Predictions of a model fitted to DFT for possibly hypothetical materials (not first-principles results):

Q: What does ML-r2SCAN+D3 give for amorphous Ga18As23S46Te13 (remark: a learned potential made the glass)?
A: The formation energy is -0.28 eV/atom.